At the ML-r2SCAN+rVV10 with HSE06 band edges level, hexagonal MoS2 (0001) covered by hexagonal CdSe (0001)A shows a barrier height for holes going from CdSe to MoS2 of 0.19 eV.